Surrogate-model predictions for materials that may not exist.

Q: What does ML-r²SCAN give for ZrPd4Zn3 (R-3m)?
A: The lowest bare plasma energy over all polarisations is 4.34 eV.

Task: estimate the ML-r²SCAN result for Mg2Rh4CuSi3 (P-4m2).
Answer: lowest bare plasma energy over all polarisations 3.62 eV

Task: estimate the ML-r²SCAN result for MgNbAg6 (P4/mmm).
Answer: lowest bare plasma energy over all polarisations 3.56 eV

Task: estimate the ML-r²SCAN result for Hf4NiPt (I422).
Answer: lowest bare plasma energy over all polarisations 2.37 eV

Task: estimate the ML-r²SCAN result for Mg2Te8Se (R-3m).
Answer: lowest bare plasma energy over all polarisations 2.06 eV

Q: What does ML-r²SCAN give for TiAlFe5NiIr (P21/m)?
A: The lowest bare plasma energy over all polarisations is 3.07 eV.

Q: What does ML-r²SCAN give for In4GaGeAu4 (P21/c)?
A: The lowest bare plasma energy over all polarisations is 5.05 eV.

Q: What does ML-r²SCAN give for Mg4Ni3Co16 (P4/mmm)?
A: The lowest bare plasma energy over all polarisations is 4.56 eV.

Task: estimate the ML-r²SCAN result for Li3NiIr5Zn (Cm).
Answer: lowest bare plasma energy over all polarisations 1.83 eV

Q: What does ML-r²SCAN give for Ti6NbIr5 (C2/m)?
A: The lowest bare plasma energy over all polarisations is 2.91 eV.

Q: What does ML-r²SCAN give for Sc10ZnCrAs2P4Ir4 (I4/m)?
A: The lowest bare plasma energy over all polarisations is 1.54 eV.

Task: estimate the ML-r²SCAN result for U2Mo3Si4 (P21/c).
Answer: lowest bare plasma energy over all polarisations 1.77 eV

Task: estimate the ML-r²SCAN result for LaZr3Sc4In6PRu (Pmc21).
Answer: lowest bare plasma energy over all polarisations 1.41 eV

Q: What does ML-r²SCAN give for Ir5RhAl6 (Cmmm)?
A: The lowest bare plasma energy over all polarisations is 4.18 eV.

Task: estimate the ML-r²SCAN result for MnPd5Sn (P4/mmm).
Answer: lowest bare plasma energy over all polarisations 5.09 eV

Task: estimate the ML-r²SCAN result for TiMnPt2 (P4/mmm).
Answer: lowest bare plasma energy over all polarisations 3.88 eV

Q: What does ML-r²SCAN give for BaSc2Zn4 (I4/mmm)?
A: The lowest bare plasma energy over all polarisations is 2.50 eV.

Q: What does ML-r²SCAN give for Ba4Ga3As2Ir5 (I4/mmm)?
A: The lowest bare plasma energy over all polarisations is 0.82 eV.

Task: estimate the ML-r²SCAN result for Rh5InGa4 (P4/mmm).
Answer: lowest bare plasma energy over all polarisations 4.46 eV

Task: estimate the ML-r²SCAN result for NiRhPd2 (P4/mmm).
Answer: lowest bare plasma energy over all polarisations 6.27 eV

Task: estimate the ML-r2SCAN+rVV10 result for Ba4NTe2 (I4/mmm).
Answer: lowest bare plasma energy over all polarisations 1.66 eV

Q: What does ML-r²SCAN give for Sc9Cu2NiB4Pt2 (Pnma)?
A: The lowest bare plasma energy over all polarisations is 1.43 eV.

Task: estimate the ML-r²SCAN result for NiCu5Bi2 (P4/mmm).
Answer: lowest bare plasma energy over all polarisations 4.81 eV

Q: What does ML-r²SCAN give for Zr3CuZn8 (R3m)?
A: The lowest bare plasma energy over all polarisations is 2.38 eV.